Estimated by a model fitted to DFT

* ThSe2(101) on top of SrBiO3(010): ML-predicted r2SCAN+rVV10 work of separation 1.2 J/m²
* RuAl(110) on top of trigonal SiO2(10-11): ML-predicted r2SCAN+rVV10 (remark: this method failed a lab check: work of separation) work of separation 2.2 J/m²
* I4/mcm W5Si3(110) on Pm-3m ScPt(110): ML-predicted r2SCAN+rVV10 work of separation 3.4 J/m²
* P63/mmc Hf(0001) on I-42d AgAlS2(101): ML-predicted r2SCAN+rVV10 (remark: this method failed a lab check: work of separation) work of separation 2.6 J/m²
* Al(110) on top of Sr(10-11): ML-predicted r2SCAN+rVV10 work of separation 1.7 J/m²
* Fd-3m LaMg2(100) on Fm-3m Cs2GeF6(110): ML-predicted r2SCAN+rVV10 (remark: this method failed a lab check: work of separation) work of separation 0.6 J/m²
* CuAl2(101) on top of KDyS2(10-14): ML-predicted r2SCAN+rVV10 (remark: this method failed a lab check: work of separation) work of separation 0.9 J/m²
* Ti5Si3(0001) on top of Cu(110): ML-predicted r2SCAN+rVV10 work of separation 3.7 J/m²
* CaMoO4(001) on top of Y3TaO7(010): ML-predicted r2SCAN+rVV10 work of separation 1.1 J/m²
* SrVO3(110) (cubic perovskite type) with an Ir(001) overlayer: ML-predicted r2SCAN+rVV10 (remark: this method has passed no lab check, and failed one on pairs that react) work of separation 1.8 J/m²
* HfTe2(0001) on top of Ca(111): ML-predicted r2SCAN+rVV10 work of separation 1.7 J/m²
* P63/mmc Ti2GaC(0001) on Immm V3B4(001): ML-predicted r2SCAN+rVV10 work of separation 4.5 J/m²
* Ce2N2Se(01-11) on top of NaMgF3(010): ML-predicted r2SCAN+rVV10 work of separation 0.9 J/m²
* TaIr3(111) on top of HfC(100): ML-predicted r2SCAN+rVV10 work of separation 3.2 J/m²
* RuAl(110) on top of Bi2Se3(0001): ML-predicted r2SCAN+rVV10 (remark: this method failed a lab check: work of separation) work of separation 1.2 J/m²
* Ir3Ge7(100) on top of SrS(100): ML-predicted r2SCAN+rVV10 (remark: this method failed a lab check: work of separation) work of separation 0.9 J/m²
* WTe2(001) on top of HoNiSb(110): ML-predicted r2SCAN+rVV10 (remark: this method failed a lab check: work of separation) work of separation 0.9 J/m²
* Pt2Te3(0001) on top of Sc2O2S(0001): ML-predicted r2SCAN+rVV10 (remark: this method failed a lab check: work of separation) work of separation 0.3 J/m²
* Pd16S7(110) on top of ZrS3(001): ML-predicted r2SCAN+rVV10 (remark: this method failed a lab check: work of separation) work of separation 1.2 J/m²
* P-3m1 ZrTe2(0001) on I222 Ag2BaSnS4(100): ML-predicted r2SCAN+rVV10 (remark: this method failed a lab check: work of separation) work of separation 0.3 J/m²
* V-ended SrVO3(001) (cubic perovskite type) with an Au(001) overlayer: ML-predicted r2SCAN+rVV10 (remark: this method has passed no lab check, and failed one on pairs that react) work of separation 1 J/m²
* Cmcm Nb2B3(010) on Fm-3m MnS(100): ML-predicted r2SCAN+rVV10 (remark: this method failed a lab check: work of separation) work of separation 2.1 J/m²
* Fm-3m Au(111) on Immm Sr2PdO3(101): ML-predicted r2SCAN+rVV10 (remark: this method failed a lab check: work of separation) work of separation 1 J/m²
* Pd3Te2(021) on top of CaPdF6(01-12): ML-predicted r2SCAN+rVV10 (remark: this method failed a lab check: work of separation) work of separation 1 J/m²
* Nb(110) on ReB2(10−10) (rhenium diboride structure): ML-predicted r2SCAN+rVV10 (remark: this method has passed no lab check, and failed one on pairs that react) work of separation 5.4 J/m²
* tetragonal MoO2(100) on top of trigonal SiO2(01-11): ML-predicted r2SCAN+rVV10 (remark: this method failed a lab check: work of separation) work of separation 1.4 J/m²
* VIr3(111) on top of TaNi2(112): ML-predicted r2SCAN+rVV10 work of separation 4.9 J/m²
* MgPd(110) on top of Mo2N(001): ML-predicted r2SCAN+rVV10 work of separation 2.6 J/m²
* WC(10-10) on top of CoF2(101): ML-predicted r2SCAN+rVV10 (remark: this method failed a lab check: work of separation) work of separation 0.7 J/m²
* ZrCoBi(110) on top of RuSi(100): ML-predicted r2SCAN+rVV10 work of separation 2.8 J/m²
* R-3m PtCoO2(0001) on P213 RhSi(100): ML-predicted r2SCAN+rVV10 work of separation 4.9 J/m²
* P63/mmc PtSb(10-10) on P63/mmc Nb4AlC3(0001): ML-predicted r2SCAN+rVV10 work of separation 3 J/m²